Estimates for ideal, clean interfaces

| crystal | theory | separation work [J/m²] |
|---|---|---|
| InTaO<sub>4</sub>(010) covered by Ba<sub>2</sub>ZrS<sub>4</sub>(001) | estimated r2SCAN+rVV10 | 1.4 |
| Hf<sub>3</sub>Al<sub>3</sub>C<sub>5</sub>(0001) covered by Cr<sub>3</sub>C<sub>2</sub>(100) | estimated r2SCAN+rVV10 | 3.55 |
| Cmcm ScGe(001) on Fm-3m Ag(110) | estimated r2SCAN+rVV10 | 1.68 |
| Ti<sub>3</sub>AlC(111) covered by TbZn(100) | estimated r2SCAN+rVV10 | 3.32 |